Surrogate-model predictions

## rock salt magnesium monoxide, germanium interstitial migration, q=+4
estimated r2SCAN results
migration barrier: 2.38 eV

## ordered zinc blende Si₀.₅Ge₀.₅, nickel interstitial migration, q=+2
estimated HSE06 results
migration barrier: 0.68 eV

## SnO2 (space group P42/mnm), S migration by the interstitial mechanism, rutile, charge 0
ML-r2SCAN results
migration barrier: 0.73 eV

## zinc blende gallium(III) antimonide, diffusion of the W_Ga-V_Ga complex, q=+1
ML-estimated r2SCAN results
migration barrier: 1.88 eV

## orthorhombic disilicon dinitride oxide, indium interstitial migration, q=+3
ML-estimated HSE06 results
migration barrier: 0.96 eV

## HfO2 (space group P21/c), Fe migration by the interstitial mechanism, monoclinic, charge +2
ML-predicted r2SCAN results
migration barrier: 3.47 eV

## 3C-carborundum, zinc interstitial migration, q=0
ML-r2SCAN results
migration barrier: 1.6 eV

## diamond-cubic germanium, diffusion of the W_Ge-V_Ge complex, q=-1
ML-HSE06 results
migration barrier: 1.5 eV

## C (space group Fd-3m), Lu migration by the interstitial mechanism, diamond-cubic, charge +1
ML-r2SCAN results
migration barrier: 3.13 eV

## zinc blende gallium monophosphide, ruthenium interstitial migration, q=+4
ML-estimated r2SCAN results
migration barrier: 1.82 eV

## zinc blende cadmium(II) telluride, germanium interstitial migration, q=+2
estimated r2SCAN results
migration barrier: 0.81 eV

## zinc blende ZnTe, cobalt interstitial migration, q=+1
ML-estimated r2SCAN results
migration barrier: 0.37 eV